ZrNi<sub>3</sub> in contact with α-Ga<sub>2</sub>O<sub>3</sub>(0001) | ML-r²SCAN with HSE06 band edges (remark: this method failed a lab check) | E<sub>c</sub> − E<sub>F</sub> at the interface: 0.32 eV
Al<sub>16</sub>La<sub>4</sub>Ni<sub>2</sub>Pd<sub>8</sub>Zn<sub>3</sub> in C2/m | ML-DFT (r2SCAN) | plasma frequency ω<sub>p</sub>: 3.77 eV
GaSe monolayer/TiN(110) interface | ML-r²SCAN+rVV10 with HSE06 band edges (remark: this method failed a lab check) | E<sub>c</sub> − E<sub>F</sub> at the interface: 0.90 eV
Ag<sub>5</sub>In<sub>8</sub>IrMg<sub>8</sub> in P31m | ML-DFT (r2SCAN) | plasma frequency ω<sub>p</sub>: 5.27 eV
O<sub>11</sub>P<sub>2</sub>Te<sub>3</sub> in P-1 | ML-r²SCAN and r²SCAN+rVV10 | static dielectric constant κ: 16.1
TiIr3 on AlN(000-1) | ML-r²SCAN with HSE06 band edges (remark: this method failed a lab check) | E<sub>c</sub> − E<sub>F</sub> at the interface: 2.74 eV
Al<sub>12</sub>As<sub>12</sub>P<sub>2</sub>S<sub>11</sub>Zn<sub>6</sub> in P-1 | ML-DFT (r2SCAN) | electron band mass: 0.52 mₑ
amorphous Sn<sub>39</sub>Se<sub>61</sub> | ML-r²SCAN+rVV10 (remark: a learned potential made the glass) | formation energy per atom (E<sub>form</sub>): -0.29 eV per atom